| Crystal | Symmetry | Functional | Estimated bandgap [eV] |
|---|---|---|---|
| Ba₃LaHf₂O₉ (barium lanthanum hafnium oxide) | P-3m1 | ML-HSE06 | 0.00 |
| Na₃Ca₂NbO₆ (sodium calcium niobium oxide) | Fddd | ML-HSE06 | 5.38 |
| Ge4 O11 Te1 | P-1 | ML-HSE06 | 3.65 |
| Rb6YInB4O12 | P21 | ML-HSE06 | 4.80 |
| intermetallic RbKZnSn | P2₁/m | ML-DD-RSH-CAM with spin-orbit coupling | 0.93 |
| intermetallic Mn₂NiRh₅ | Pbam | ML-HSE06 | 0.00 |
| SrLaMgTaO6 | P21 | ML-HSE06 | 5.90 |
| Al2 O7 P2 | P2₁/c | ML-HSE06 | 6.73 |
| Ag3 Mg2 O6 Sb1 | P3₁12 | ML-HSE06 | 2.30 |
| Na₆CaH₈ (sodium calcium hydride) | P2₁/m | ML-HSE06 | 4.60 |
| B3 Ba1 N3 Sb3 W1 | P2₁/c | ML-G0W0 with spin-orbit coupling | 0.88 |
| VF5 | P21 | ML-HSE06 | 4.84 |
| P32 Pb1 Si8 Sn7 Zn16 | P2₁ | ML-HSE06 | 1.67 |
| Hf₄Te₂₃ (hafnium telluride) | C2/m | ML-HSE06 | 0.44 |
| C₁₀H₈N₂O₂S | P-1 | ML-HSE06 | 3.22 |
| Li2BaSe2 | Ibam | ML-HSE06 | 3.06 |
| Cr1 Ge1 I1 O6 | P4₂nm | ML-HSE06 | 2.38 |
| Ba1 Mg2 Sc4 Sr2 Te11 | Cc | ML-HSE06 | 1.53 |
| LiMg4RhCl12 | I41/a | ML-HSE06 | 3.60 |
| Ag1 Li1 O4 Ra1 Si1 | I-4 | ML-HSE06 | 3.35 |
| C13H14N2O5S | P-1 | ML-DD-RSH-CAM with spin-orbit coupling | 4.94 |
| Ga7TcSi8O28 | P2 | ML-HSE06 | 2.64 |
| Mg(H₂SO₄)₂·2H₂O | P2₁/c | ML-HSE06 | 7.77 |
| OsOCl2 | R3m | ML-G0W0 with spin-orbit coupling | 1.14 |